Provenance: each value below was estimated by a machine-learned model emulating the named method, and none was calculated or measured. Some random noise has been added.

The short answer is that the estimated r2SCAN segregation energy for the C-on-Si substitution where amorphous HfTiO4 meets Si(001) (remark: an idealized interface; a learned potential made the glass) is -1.03 eV.
Estimated r2SCAN predicts the segregation energy (dopant energy at the best interface site minus that inside the semiconductor) for an interface between ZrVSi and Ge(110) containing the Al_i defect (remark: an idealized interface) to be about -3.10 eV.
The estimated r2SCAN data give the segregation energy (minimum dopant energy over interface sites minus its energy within the semiconductor) for the Yb/SiGe(110) heterointerface hosting the C-on-Si substitution (remark: an idealized interface) as -0.4 eV.
If you need the segregation energy for an extra Hf atom between lattice sites at the plane of contact between Ti5Si3 and SiGe(001) (remark: an idealized interface), estimated r2SCAN gives about -3.52 eV.
For the Ru interstitial at the interface between Hf2Ga (relaxed from COD 1524524) and SiGe(001) (remark: an idealized interface), the interfacial dopant segregation energy expected from estimated r2SCAN is -2.3 eV.
For Sb on a host lattice site at the interface that SiGe(001) forms with GdSi (remark: an idealized interface), estimated r2SCAN gives the segregation energy (dopant energy at the best interface site minus that inside the semiconductor) as -2.3 eV.
Question: For an interstitial Hf atom at the boundary between Si(111) and a film of V3Ge (relaxed from COD 1538974) (remark: an idealized interface), what is the interfacial segregation energy in estimated r2SCAN? Answer: about -3.59 eV.
The estimated r2SCAN functional places the segregation energy (dopant energy at the best interface site minus that inside the semiconductor) for Sb substituting for Si placed at the Yb (fcc)-on-Si(001) interface (remark: an idealized interface) at -1.5 eV.
For the Nb_i defect at the buried interface of PdSi-covered SiGe(110) (remark: an idealized interface), the estimated r2SCAN interface segregation energy (referenced to the dopant inside the semiconductor, negative if the best interface site attracts it) is about -2.3 eV.
Estimated r2SCAN | one Ag atom in an interstitial position at the interface of Y3Si5 on SiGe(001) (remark: an idealized interface) | interface segregation energy (referenced to the dopant inside the semiconductor, negative if the best interface site attracts it) | about -2.5 eV
According to estimated r2SCAN, the dopant segregation energy (positive if the dopant prefers the semiconductor interior to every interface site) for substitutional N on the Si site located at the Si(001)/amorphous TaYO4 boundary (remark: an idealized interface; a learned potential made the glass) equals -1.0 eV.
For PdH (relaxed from COD 1539199) on Si(111) with the S-on-Si substitution at the interface (remark: an idealized interface), we find the estimated r2SCAN segregation energy (best interface site versus semiconductor bulk, negative values favour pile-up) to be -1.66 eV.
The table lists the estimated r2SCAN solute segregation energy (energy with the dopant at its preferred interface site less that with it in the semiconductor) for Zn on a host lattice site where Nb meets SiGe(001) (remark: an idealized interface) as about -1.7 eV.
